A fitted model's guesses

Formula	Symmetry	Case	Theory	Remark	Result
Li2TcO3	C2/c	N on O's site	ML-r2SCAN with HSE06 band edges	further charges may be stable	acceptor ionization energy (0/1-) 1.32 eV
interface of HgxMg1−xS (x = 0.625) with InxGa1−xAs (x = 0.5625) on Hg0.5Cd0.5S(001)	-	-	ML-HSE06 with spin–orbit coupling	this method failed a lab check	E_v(first layer) - E_v(second layer) -1.04 eV
P41212 TeO2(110) on F-43m GaN(110), fit 3	-	-	ML-r2SCAN+rVV10 with HSE06 band edges	-	E_v(film) - E_v(substrate) -0.54 eV
a-SiO2/TaRh interface	-	-	ML-r2SCAN	a learned potential made the glass; this method failed a lab check	gate electrode EWF 4.21 eV
TiB on Ge(110)	-	-	ML-r2SCAN	-	interfacial energy 1.17 J/m^2
a-HfO2/Ta3Rh interface	-	-	ML-r2SCAN	a learned potential made the glass; this method failed a lab check	gate electrode EWF 3.79 eV
Zr	P63/mmc	dilute limit of Ge doping	ML-r2SCAN	-	solution energy E_sol (elemental solute reference) -1.07 eV
monolayer ZrSe2 on TaC(100)	-	-	ML-r2SCAN+rVV10	-	unrelaxed work of separation W_sep 1.03 J/m^2
Li5RhCu4In6	F-43m	-	ML-r2SCAN+rVV10	-	bulk modulus B_0 74 GPa
Cs3In2As3	C2/m	indium–cesium anti-site defect pair, charge: 0	ML-r2SCAN+rVV10	-	total energy change on exchanging the positions of two nearby atoms 1.94 eV
CPOF5	P1	-	ML-HSE06	-	predicted electronic band gap 8.60 eV
In0.125Ga0.875As0.125Sb0.875/In0.5625Ga0.4375As0.375Sb0.625 on InAs(110)	-	-	ML-HSE06 with spin–orbit coupling	this method failed a lab check	E_v(first layer) - E_v(second layer) 0.07 eV
a-ZrO2/Ba3Au interface, with 4.5 O/nm² at the interface	-	-	ML-r2SCAN	a learned potential made the glass; this method failed a lab check	gate electrode EWF 3.52 eV
LaPd2TiGa	I-4m2	-	ML-r2SCAN	-	enthalpy of formation -0.70 eV per atom
Mg6Ag5	Immm	-	ML-r2SCAN, quasi-harmonic to first order	-	mean linear thermal expansion coefficient at room temperature from r2SCAN 19.6 ×10⁻⁶ K⁻¹
a-Zr0.65Ta0.28Y0.07O2.105	-	-	ML-r2SCAN+rVV10	a learned potential made the glass	modulus of elasticity in tension 126 GPa
K2ThF6	Immm	-	ML-r2SCAN	-	electron effective mass 6.2 mₑ
Ba3ZnIn	Pmc21	(100) surface plane	ML-r2SCAN	-	vacuum work function 2.31 eV
W(110) coating on NaF(001)	-	-	ML-r2SCAN+rVV10	this method failed a lab check	work of separation 0.42 J/m^2
Ta6Zn2CoCu6WO27	P1	-	ML-r2SCAN+U	-	bulk modulus B_0 182 GPa
bilayer RuOCl2	-	-	ML-r2SCAN+rVV10	this method failed a lab check	work of separation 0.270 J/m^2
a-Ta0.11Te0.57Se0.32	-	-	ML-r2SCAN with HSE06's shift	a learned potential made the glass; this method failed a lab check	predicted Tauc optical gap 0.78 eV
AgY3S5	C2/m	(11-1) surface plane	ML-r2SCAN+rVV10	-	ionization energy 5.74 eV
Cr(110) coating on BaO(001)	-	-	ML-r2SCAN+rVV10 with HSE06 band edges	-	n-type barrier height 0.50 eV